ML estimates (not calculations).

ML-DFT (r2SCAN) run on La3B4 in Immm finished: vibrational Helmholtz energy A_vib at 298 K = 22 meV per atom
ML-DFT (r2SCAN) run on CdAu2F8 in P2_1/c, #14 finished: vibrational Helmholtz energy A_vib at 298 K = 3 meV per atom